# Values estimated by a neural network for materials that may not exist

We ran ML-DFT-r2SCAN on Cs2Mg7Te3Se3S3 (P21, no. 4) and found that its static k value is 8. When Sr2CrNpS6 (P21, no. 4) is calculated with ML-DFT-r2SCAN, the effective mass of holes is 3.2 m₀.